Estimates, from a fitted model

# ML-estimated highest zone-centre phonon frequency [THz]; ML-estimated bulk modulus K [GPa]; ML-estimated volume per atom [Å³/atom]
KLi2BiCl6, 9.51, 20, 25.0
MoCu2Nb6MgO21, 27.4, 170, 11.64
La0.995Pr0.005Br3, 4.90, 31, 30.9
NaHgBO3, 38.4, 60, 12.72
Ca2SrMoO6, 23.3, 120, 13.49
PbCo2C8O8, 62.5, 30, 16.78
Cd2In2S5, 11.3, 56, 23.9
Sn2NaP2, 9.81, 42, 23.9
LaRuTe3 (I4mm), 5.97, 67, 27.1
GdH2KO9S2, 56.9, 47, 12.39
Ag9Ni2Na3GeS10, 11.7, 47, 19.89
zirconium pyroarsenate, 30.8, 74, 14.89
Ta3Cl8, 12.6, 26, 22.9
NaMn0.39Sn1.61O4, 21.4, 120, 12.67
O6Te2W, 27.3, 47, 14.67
LiO10 (Im-3), 43.9, 15, 12.42
F2, 33.2, 4.0, 15.15
MnYbS4, 12.5, 54, 20.4
Bi4TcCs6Br22, 6.26, 12, 37.1
TiSrNa2C2O8, 44.1, 62, 12.14
EuMnSO, 15.6, 66, 18.94
Cr2Te2H6SO13, 72.0, 40, 11.00
Fe3YB4O12 (R32), 38.8, 180, 9.82
TeCl3 (Fd-3m), 10.1, 11, 30.0